# Predictions of a model fitted to DFT for real and hypothetical materials

crystal	symmetry	system	functional	remark	result
Gd3RhB7	P42/m	-	ML-DFT-r2SCAN	-	shear modulus μ 128 GPa
tetragonal TlAlTiSiO<sub>6</sub>	I4<sub>1</sub>/a	-	ML-DFT-r2SCAN	without LO-TO splitting	top zone-centre optical mode 1118 1/cm
orthorhombic Ba<sub>2</sub>Hf<sub>3</sub>PoSe<sub>8</sub>S<sub>2</sub>	Fmm2	at 300 K	ML-DFT-r2SCAN	-	κ<sub>lat</sub> without phonon-isotope scattering 0.9 W m-1 K-1
amorphous 83HfO<sub>2</sub>-13.5Ta<sub>2</sub>O<sub>5</sub>-3.5Al<sub>2</sub>O<sub>3</sub> (mol%)	-	-	ML-r2SCAN+rVV10	a learned potential made the glass	gravimetric density 8.9 g cm⁻³
triclinic Y<sub>3</sub>AgSe<sub>6</sub>	P-1	-	ML-DFT-r2SCAN	-	ε<sub>s</sub> 19
monoclinic AuSiAs	C2	temperature: 300	ML-DFT-r2SCAN	-	directionally averaged lattice thermal conductivity κ<sub>l</sub> at 300 K for a monoisotopic composition (Peierls–Boltzmann equation, r2SCAN) 26 W m-1 K-1
Fm-3m Pt(100) on I-42m Cu2ZnGeS4(001)	-	-	ML-r2SCAN+rVV10 with HSE06 band edges	this method failed a lab check	Schottky barrier to the conduction band 0.8 eV
U5Zn6Cd9O30	P21/c	(100) surface	ML-r2SCAN+U	-	valence band maximum below the vacuum level 6.2 eV
orthorhombic HfTi<sub>2</sub>N<sub>3</sub>	Pnma	-	ML-DFT-r2SCAN	-	electrical resistivity at 300 K 28 μΩ-cm
cubic CaY<sub>3</sub>Sc<sub>8</sub>Se<sub>4</sub>(110)	Fm-3m	-	ML-r2SCAN+rVV10	-	work function 3.2 eV
CsY5S8	C2/m	(010) surface, from the bulk band edges	ML-DFT-HSE06	-	valence band maximum below the vacuum level 5.8 eV
triclinic C<sub>14</sub>H<sub>26</sub>Ag<sub>2</sub>N<sub>4</sub>O<sub>10</sub>(11-1)	P-1	from the bulk band edges	ML-r2SCAN+rVV10	-	valence band maximum below the vacuum level 5.6 eV
amorphous 69.5In<sub>2</sub>O<sub>3</sub>-18.6SiO<sub>2</sub>-11.9ZnO (mol%)	-	-	ML-r2SCAN+rVV10	a learned potential made the glass	gravimetric density 6.4 g cm⁻³
orthorhombic LiGaSi<sub>2</sub>N<sub>4</sub>	Pmn2<sub>1</sub>	-	ML-DFT-HSE06	-	estimated E<sub>gap</sub> 5.4 eV
tetragonal CoPt(100) on an orthorhombic GeAsSe(001) substrate	-	-	ML-r2SCAN+rVV10	this method failed a lab check	interface separation energy 1.8 J m-2
monoclinic Sb<sub>2</sub>H<sub>10</sub>C<sub>7</sub>O<sub>3</sub>F<sub>12</sub>	P2<sub>1</sub>/m	-	ML-r2SCAN+rVV10	-	electron band mass 6 m₀
monoclinic MnGeO<sub>3</sub>(001)	P2<sub>1</sub>/m	-	ML-r2SCAN+U+rVV10	-	valence band maximum below the vacuum level 5.9 eV
crystalline MoTiC<sub>2</sub>/a-ZrO<sub>2</sub> interface	-	-	ML-DFT-r2SCAN	a learned potential made the glass	unrelaxed work of separation 1.5 J m-2
orthorhombic NaYB<sub>8</sub>(131)	Cmmm	-	ML-DFT-r2SCAN	-	work function 3.9 eV
1L PdS<sub>2</sub> supported on TaN(100)	-	-	ML-r2SCAN+rVV10	-	unrelaxed work of separation W<sub>sep</sub> 3.9 J m-2
Tl2SrTe2	P-1	-	ML-r2SCANh	-	heat of formation -1.0 eV atom⁻¹
orthorhombic SrSn(010) on a cubic MnO(100) substrate	-	-	ML-r2SCAN+rVV10	this method failed a lab check	interface separation energy 0.7 J m-2
Ca2ScRh3Ge4	P-4m2	-	ML-DFT-r2SCAN	-	heat of formation -0.8 eV atom⁻¹
interface between ZrB<sub>2</sub> and AlN(0001)	-	-	ML-r2SCAN with HSE06 band edges	this method failed a lab check	Schottky barrier to the conduction band 3.5 eV